ZnW2 (No. 136) by ML-DFT-r2SCAN → formation enthalpy 0.15 eV atom⁻¹
AlScYLaO6 (No. 7) by ML-DFT-r2SCAN → formation enthalpy -3.71 eV atom⁻¹
Pm2CaSi4 (No. 71) by ML-DFT-r2SCAN → formation enthalpy -0.72 eV atom⁻¹
sodium yttrium sulfide (No. 166) by ML-DFT-HSE06 → formation enthalpy -2.07 eV atom⁻¹
AuPdCoTi (No. 216) by ML-DFT-r2SCAN → formation enthalpy -0.31 eV atom⁻¹
Hf3Si9Mo4N24 (No. 11) by ML-DFT-r2SCAN → formation enthalpy -1.10 eV atom⁻¹
In2Mg2As3 (No. 6) by ML-r²SCAN+rVV10 → formation enthalpy -0.47 eV atom⁻¹
CeS2Br2 (No. 12) by ML-r²SCAN+rVV10 → formation enthalpy -1.54 eV atom⁻¹
BaCa14Co (Amm2) by ML-DFT-r2SCAN → formation enthalpy 0.07 eV atom⁻¹
Ta2Sc5B13 (No. 63) by ML-DFT-r2SCAN → formation enthalpy -0.87 eV atom⁻¹
ScMnO2 (No. 194) by ML-r²SCAN+rVV10 → formation enthalpy -2.79 eV atom⁻¹
Sc2MgGeP4 (P21) by ML-r²SCAN+rVV10 → formation enthalpy -0.90 eV atom⁻¹
Mg4Pt3Rh (No. 123) by ML-DFT-r2SCAN → formation enthalpy -0.84 eV atom⁻¹
Mn2C (No. 58) by ML-DFT-r2SCAN → formation enthalpy -0.02 eV atom⁻¹
Ga3CuSr2 (No. 69) by ML-DFT-r2SCAN → formation enthalpy -0.43 eV atom⁻¹
Zr3MgSb2 (No. 129) by ML-r²SCAN+rVV10 → formation enthalpy -0.64 eV atom⁻¹